ML estimates for materials that may not exist (not calculations):

At the ML-r2SCAN+rVV10 with HSE06 band edges level, Zn substituting for Cd (ZnCd) in mercury cadmium telluride (HgCd3Te4) (P-4m2, no. 115) (in the growth limit that most favours this defect) (remark: further charges may be stable) shows a formation energy with Fermi level in mid gap of 0.03 eV. According to ML-r2SCAN with HSE06 band edges, O substituting for Sb (OSb) in lithium antimonide (Li3Sb) (P6_3/mmc, no. 194) (in the growth limit that most favours this defect) (remark: further charges may be stable) has a formation energy with Fermi level in mid gap of 2.24 eV. According to ML-r2SCAN with HSE06 band edges, Li on Mg's site in Mg2V2O7 (P-1) (in the growth that favours it most) (remark: further charges may be stable) has a formation energy with Fermi level in mid gap of 0.95 eV. At the ML-r2SCAN with HSE06 band edges level, Bi on H's site in C12H10O2 (P21/c) (in the growth that favours it most) (remark: further charges may be stable) shows a formation energy with Fermi level in mid gap of 2.17 eV.